A fitted model's guesses for real and hypothetical materials.

We ran ML-r²SCAN+rVV10 on the face-centered cubic Au (100)/monoclinic LuNbO₄ (110) interface (remark: this method failed a lab check) and found that its work of interfacial separation is 0.81 J m⁻². We ran ML-r²SCAN+rVV10 on Zr2(NH3)6(NH2)3I3 (space group P63/mmc) and found that its predicted VBM–CBM gap is 2.91 eV.